Machine-learning estimates, not calculations

At the estimated r²SCAN+rVV10 level, a rubidium tetrafluoroaluminate (001) (P4/mbm)/zinc thioaluminate (100) (Fd-3m) junction shows a work of separation of 0.18 J/m². According to estimated r²SCAN+rVV10, magnesium(0001) on orthorhombic perovskite-structured calcium stannate (001) (remark: this method failed a lab check: a work of adhesion's change between two substrates) has a work of separation of 3.11 J/m². According to estimated r²SCAN+rVV10, P6222 NbSi2(0001) on Cmcm HfGe2(021) has a work of separation of 2.29 J/m². According to estimated r²SCAN+rVV10, an iron(II,III) oxide (111) (Fd-3m)/calcium(111) (Fm-3m) junction has a work of separation of 2.91 J/m². According to estimated r²SCAN+rVV10, an yttrium diboride (10-11) (P6/mmm)/pentamolybdenum trisilicide (100) (I4/mcm) junction has a work of separation of 3.56 J/m². At the estimated r²SCAN+rVV10 level, a barium stannate (100) (Pm-3m)/praseodymium oxyiodide (001) (P4/nmm) junction shows a work of separation of 0.38 J/m². At the estimated r²SCAN+rVV10 level, Fe(110) on Mg-ended KMgF3(001) (cubic perovskite structure) (remark: this method failed a lab check: a work of adhesion's change between two substrates) shows a work of separation of 0.59 J/m². At the estimated r²SCAN+rVV10 level, a ruthenium aluminide (100) (Pm-3m)/molybdenum diselenide (0001) (P63/mmc) junction (remark: this method failed a lab check: work of separation) shows a work of separation of 2.02 J/m². At the estimated r²SCAN+rVV10 level, Nb(110) on RuO2(110) (rutile structure) (remark: this method has passed no lab check, and failed one on pairs that react) shows a work of separation of 4.5 J/m². At the estimated r²SCAN+rVV10 level, palladium(111) on Ta-terminated ε-Fe2N-structured ditantalum nitride (0001) (remark: this method has passed no lab check, and failed one on pairs that react) shows a work of separation of 5.62 J/m². According to estimated r²SCAN+rVV10, a SnF3(111) (Fm-3m)/aluminum nitride (0001)A (P63mc) junction has a work of separation of 2.33 J/m². According to estimated r²SCAN+rVV10, a PtTe(0001) (R-3m)/titanium digermanide (111) (Fddd) junction has a work of separation of 0.67 J/m².